Neural-network predictions for possibly hypothetical materials (not simulated directly)

We ran ML-r2SCAN+rVV10 on the NaClO<sub>2</sub> bilayer (remark: this method failed a lab check) and found that its separation energy per unit area is 0.29 J/m².
We ran ML-r2SCAN+rVV10 on a (01-1) slab of RbBr<sub>2</sub>Te<sub>5</sub> [P-1] and found that its specific surface energy is 0.2 J/m².
We ran ML-r2SCAN meta-GGA on a dilute Y impurity in bcc W and found that its solution energy referenced to the solute's elemental chemical potential is 2.5 eV.
When NiCo<sub>7</sub>V<sub>8</sub>Ta<sub>8</sub> [F-43m] is calculated with ML-r2SCAN meta-GGA, the shear elastic modulus is 98 GPa.
We ran ML-r2SCAN+rVV10 with HSE06 band edges on a CaCO<sub>3</sub>(0001)/SrAu<sub>2</sub>O<sub>4</sub>(110) stack and found that its VBO (CaCO<sub>3</sub> − SrAu<sub>2</sub>O<sub>4</sub>) is -0.9 eV.
We ran ML-r2SCAN meta-GGA on Al<sub>2</sub>Fe<sub>2</sub>MnGd [Cmmm] and found that its incompressibility is 96 GPa.
We ran ML-r2SCAN meta-GGA on PuIrB4 [Cmmm] and found that its predicted band-gap energy is 0.0 eV.
When AgOs on amorphous ZrO2 is calculated with ML-r2SCAN meta-GGA (remark: a learned potential made the glass), the unrelaxed W<sub>sep</sub> is 0.7 J/m².